Q: What does ML-r²SCAN give for GaCu₆Pd₁₂ (#148)?
A: The bulk modulus K is 174 GPa.